Estimates, from a fitted model

ML-estimated energy gap [eV]:
AgYGeS$_4$, 2.61
RbAg$_5$(AsSe$_4$)$_2$, 1.34
Sr$_2$Ga$_2$GeO$_7$, 4.84
Ga$_2$Hg$_6$Se$_8$S, 1.01
SrBa$_3$O$_4$, 4.20
BaZn0.4Sr0.6SO, 3.55
KTi₀.₀₂Sm₀.₉₈GeSe₄, 2.09
Rb$_4$Zr$_3$O$_{16}$, 4.64
Cs2SnI4.1Br1.9, 1.47
MgSe$_2$O$_7$, 4.93
YNdGe2O7, 5.15
Mg$_{0.86}$Ni$_{0.14}$O, 4.70
Tl$_{0.5}$In$_{0.8}$Si$_{0.5}$Se$_2$, 1.85
K$_2$ZnSb(SeH)Se$_3$, 2.19
NaNdSiSe$_4$, 2.65
Tl0.99Si0.01Se, 0.79
CsSn$_{0.8}$Pb$_{0.2}$I$_3$, 1.28
Ru₃NdBa₄O₁₂, 0.57
NaCdBO$_3$, 4.04
Cs2SeI6, 1.30
NaGaGe$_3$S$_8$, 3.12
MgGeTeO6, 4.46
RbLu2Cu3Se5, 1.70
Rb$_2$Sm$_2$Ti$_3$O$_{10}$, 3.39
Na$_6$HoB$_3$O$_9$, 5.22
CuGa$_{0.983}$Sn$_{0.017}$Se$_2$, 1.64
Sn2Sb0.5Bi1.5Te5, 0.31
Li$_2$Ga$_2$As$_3$, 1.38
PdS1.3Se0.7 (space group P63/mmc), 0.71
Sm$_2$Os$_2$O$_7$, 0.29
Ca$_{1.96}$Ba$_{0.04}$Pt$_3$O$_8$, 1.82
Gd2Zn3CdO7, 3.41